formula	symmetry	system	functional	remark	result
(100) monoclinic Ag₃SbSe₂S₂ surface	C2	-	ML-r²SCAN+rVV10	-	ionization energy 5.6 eV
orthorhombic BaB₄S₇	Pmn2₁	vacant B site, optimal growth conditions for forming the defect	ML-r²SCAN with HSE06 band edges	further charges may be stable	formation energy with Fermi level in mid gap 1.3 eV
NbP(001) (I4₁md)/Si(110) (Fd-3m) interface	-	-	ML-r²SCAN+rVV10	this method failed a lab check	work of separation 3.8 J/m²
(101) monoclinic YAlCr₉Co₂C₄ surface	P2₁	-	ML-DFT-r2SCAN	-	work function 3.8 eV